Estimated by a model fitted to DFT

crystal; method; remark; result
indium(110) grown on zinc fluoride (101); ML-r2SCAN+rVV10; this method failed a lab check: work of separation; work of separation (WoS) 0.49 J/m2
iridium(100) grown on Sr2In2O5(100); ML-r2SCAN+rVV10; this method failed a lab check: work of separation; work of separation (WoS) 2.61 J/m2
lanthanum(001)/zirconium silicate (101) interface; ML-r2SCAN+rVV10; this method failed a lab check: a work of adhesion's change between two substrates; interfacial cleavage energy 1.88 J/m2
dititanium oxide (01-11) grown on tin(101); ML-r2SCAN+rVV10; -; work of separation (WoS) 2.1 J/m2
tetragonal yttrium disilicide (001) grown on bismuth metasilicate (110); ML-r2SCAN+rVV10; this method failed a lab check: work of separation; work of separation (WoS) 0.82 J/m2
Zr(0001) on C-ended Ti3AlC(001) (antiperovskite structure); ML-r2SCAN+rVV10; this method has passed no lab check, and failed one on pairs that react; interfacial cleavage energy 3.75 J/m2
Sr3BiN(100) grown on Ca4As2O(001); ML-r2SCAN+rVV10; -; work of separation (WoS) 0.93 J/m2
hexagonal lanthanum(0001) grown on gadolinium niobate (22-1); ML-r2SCAN+rVV10; this method failed a lab check: work of separation; work of separation (WoS) 2.03 J/m2
Cd(0001) on LaAlO3(11−20) (rhombohedral perovskite structure); ML-r2SCAN+rVV10; this method failed a lab check: a work of adhesion's change between two substrates; interfacial cleavage energy 0.58 J/m2
Pd(111) on Ta-ended Ta2N(10−11) (ε-Fe2N structure); ML-r2SCAN+rVV10; this method has passed no lab check, and failed one on pairs that react; interfacial cleavage energy 5.17 J/m2
nickel disilicide (110) grown on iridium trifluoride (01-12); ML-r2SCAN+rVV10; this method failed a lab check: work of separation; work of separation (WoS) 1.38 J/m2
tantalum disilicide (10-10) grown on silver sulfate (011); ML-r2SCAN+rVV10; this method failed a lab check: work of separation; work of separation (WoS) 2.02 J/m2
body-centered cubic tungsten(111) grown on cubic hafnium oxide (110); ML-r2SCAN+rVV10; this method failed a lab check: work of separation; work of separation (WoS) 1.95 J/m2
scandium monosilicide (010) grown on ruthenium diantimonide (010); ML-r2SCAN+rVV10; this method failed a lab check: work of separation; work of separation (WoS) 1.6 J/m2
Ta2GaC(0001) grown on dimolybdenum carbide (010); ML-r2SCAN+rVV10; -; work of separation (WoS) 5.28 J/m2
barium oxide (100) grown on beryllium carbide (111); ML-r2SCAN+rVV10; -; work of separation (WoS) 1 J/m2